Surrogate-model predictions

| formula | symmetry | system | method | result |
|---|---|---|---|---|
| monoclinic HfO2 | P21/c | O_i defect and the Ba-on-Hf substitution on neighbouring sites | surrogate HSE06 | complex binding energy for total charge -4 0.04 eV |
| diamond cubic Si | Fd-3m | palladium substituting for silicon next to interstitial sodium | ML-HSE06 | energy released by the reaction Pd_Si(-1) + Na_i(+1) + e⁻ → Pd_Si–Na_i(-1) 0.78 eV |